Q: What does ML-r2SCAN+rVV10 give for bilayer NiHf4N2H8Cl4 (remark: this method failed a lab check)?
A: The work of separation is 0.34 J/m².

Q: What does ML-r2SCAN+rVV10 give for 2L-AgInI₄O₁₂ (remark: this method failed a lab check)?
A: The work of separation is 0.78 J/m².

Task: estimate the ML-r2SCAN+rVV10 result for 2L-NaAuI₄ (remark: this method failed a lab check).
Answer: work of separation 0.24 J/m²

Q: What does ML-r2SCAN+rVV10 give for 2L-Pb₂Bi₂S₅ (remark: this method failed a lab check)?
A: The work of separation is 0.29 J/m².

Q: What does ML-r2SCAN+rVV10 give for 2L-ThSe₂ (remark: this method failed a lab check)?
A: The work of separation is 0.31 J/m².

Task: estimate the ML-r2SCAN+rVV10 result for 2L-CrAg₂S₄ (remark: this method failed a lab check).
Answer: work of separation 0.31 J/m²

Task: estimate the ML-r2SCAN+rVV10 result for 2L-GaGeTe₃ (remark: this method failed a lab check).
Answer: work of separation 0.27 J/m²

Q: What does ML-r2SCAN+rVV10 give for 2L-Ni₅AlI₂ (remark: this method failed a lab check)?
A: The work of separation is 0.35 J/m².

Task: estimate the ML-r2SCAN+rVV10 result for bilayer HfTeSe (remark: this method failed a lab check).
Answer: work of separation 0.29 J/m²

Task: estimate the ML-r2SCAN+rVV10 result for 2L-PdCl₂ (remark: this method failed a lab check).
Answer: work of separation 0.26 J/m²

Q: What does ML-r2SCAN+rVV10 give for bilayer NbNi2Te3 (remark: this method failed a lab check)?
A: The work of separation is 0.36 J/m².

Q: What does ML-r2SCAN+rVV10 give for 2L-GeTcTe₄ (remark: this method failed a lab check)?
A: The work of separation is 0.34 J/m².

Q: What does ML-r2SCAN+rVV10 give for 2L-Nb₂SnS₆ (remark: this method failed a lab check)?
A: The work of separation is 0.32 J/m².

Q: What does ML-r2SCAN+rVV10 give for 2L-AgCAs₂H₃ (remark: this method failed a lab check)?
A: The work of separation is 0.29 J/m².

Q: What does ML-r2SCAN+rVV10 give for 2L-TaReTe₄ (remark: this method failed a lab check)?
A: The work of separation is 0.35 J/m².

Q: What does ML-r2SCAN+rVV10 give for 2L-Ti₅P₂Te₄ (remark: this method failed a lab check)?
A: The work of separation is 0.38 J/m².

Q: What does ML-r2SCAN+rVV10 give for 2L-Pd₂SbTe₂ (remark: this method failed a lab check)?
A: The work of separation is 0.59 J/m².

Q: What does ML-r2SCAN+rVV10 give for 2L-BiSbSe₃ (remark: this method failed a lab check)?
A: The work of separation is 0.29 J/m².

Q: What does ML-r2SCAN+rVV10 give for 2L-V₂Te₂O₇F₂ (remark: this method failed a lab check)?
A: The work of separation is 0.79 J/m².

Task: estimate the ML-r2SCAN+rVV10 result for bilayer MgGa2Se4 (remark: this method failed a lab check).
Answer: work of separation 0.25 J/m²

Q: What does ML-r2SCAN+rVV10 give for 2L-SiAs₂ (remark: this method failed a lab check)?
A: The work of separation is 0.29 J/m².

Q: What does ML-r2SCAN+rVV10 give for bilayer PdPS (remark: this method failed a lab check)?
A: The work of separation is 0.44 J/m².

Task: estimate the ML-r2SCAN+rVV10 result for 2L-NiS (remark: this method failed a lab check).
Answer: work of separation 0.45 J/m²

Task: estimate the ML-r2SCAN+rVV10 result for 2L-Ca₂N (remark: this method failed a lab check).
Answer: work of separation 0.50 J/m²

Q: What does ML-r2SCAN+rVV10 give for 2L-NbIrS₄ (remark: this method failed a lab check)?
A: The work of separation is 0.35 J/m².

Q: What does ML-r2SCAN+rVV10 give for 2L-InSeI (remark: this method failed a lab check)?
A: The work of separation is 0.20 J/m².

Task: estimate the ML-r2SCAN+rVV10 result for bilayer NiAsS3 (remark: this method failed a lab check).
Answer: work of separation 0.30 J/m²

Q: What does ML-r2SCAN+rVV10 give for 2L-K₂Hf(OH)₆ (remark: this method failed a lab check)?
A: The work of separation is 0.45 J/m².

Q: What does ML-r2SCAN+rVV10 give for 2L-Cu₂PtSe₄ (remark: this method failed a lab check)?
A: The work of separation is 0.44 J/m².

Q: What does ML-r2SCAN+rVV10 give for bilayer Ta2AgS4 (remark: this method failed a lab check)?
A: The work of separation is 0.40 J/m².

Task: estimate the ML-r2SCAN+rVV10 result for bilayer PbSe2 (remark: this method failed a lab check).
Answer: work of separation 0.34 J/m²

Q: What does ML-r2SCAN+rVV10 give for 2L-MoO₂I₂ (remark: this method failed a lab check)?
A: The work of separation is 0.26 J/m².